Output of a DFT surrogate for materials that may not exist (not first-principles results).

formula	space group	case	functional	remark	result
Ca₂SiO₄(0 0 1) surface	Fddd, #70	from the bulk band edges	ML-HSE06 hybrid DFT	-	ionization potential (IP) 7.61 eV
Cu	P6₃/mmc, #194	dilute Fe impurity	ML-r2SCAN meta-GGA	-	ΔH_sol (elemental solute reference) 0.76 eV
Np4O4(PO4)Cl	Imma	-	ML-HSE06 hybrid DFT	-	electronic part of the relative permittivity (εel) 4.15
orthorhombic HfSi₂(010)/rhombohedral Ba₃Nb₂O₈(0001) stack, lattice match 2	-	-	ML-r2SCAN+rVV10 with HSE06 band edges	this method failed a lab check	Ec − EF at the interface 0.94 eV
Ti(IO₃)₄	P1̄, #2	-	ML-HSE06 hybrid DFT	-	estimated Eg 3.81 eV
LiMo₂(3 1 1) surface	Fd3̄m, #227	-	ML-r2SCAN meta-GGA	-	Cl adsorption energy (r2SCAN) -2.73 eV
film of crystalline CuZn on amorphous ZrO₂	-	-	ML-r2SCAN meta-GGA	a learned potential made the glass; this method failed a lab check	eWF 4.05 eV
KDy2SbSe2	P-3m1	(01-11) surface	ML-r2SCAN+rVV10	4f levels left out	ionization potential (IP) 3.89 eV
RaSrCeO₄	Pmc2₁, #26	-	ML-HSE06 hybrid DFT	-	estimated Eg 4.07 eV
P-4m2 AlGaAs2(001) [zincblende (100)] on R-3m RbLaSe2(10-14), fit 2	-	-	ML-r2SCAN+rVV10	this method failed a lab check	ideal work of separation (W_sep) 0.62 J m⁻²
Ca₂Cr₃Ga₁₀Ge₁₅	R3, #146	-	ML-r2SCAN meta-GGA	-	bulk resistivity at room temperature 161 μΩ cm
LiTa₃O₃	Pm3̄m, #221	-	ML-r2SCAN meta-GGA	-	ΔHf -1.82 eV/atom
Hf₂ZrIn₃	Cmmm, #65	-	ML-r2SCAN meta-GGA	-	ħω_p (r²SCAN) 4.67 eV
Ba₄RhCuSn₂	P6̄m2, #187	-	ML-r2SCAN+rVV10	-	bulk modulus B 18.7 GPa
Ag₈Pd₂Ni	C2/m, #12	-	ML-r2SCAN meta-GGA	-	ΔHf 0.02 eV/atom
Y₁₀GeC₃Se₈	I4, #79	-	ML-r2SCAN+rVV10	-	bulk modulus B 83 GPa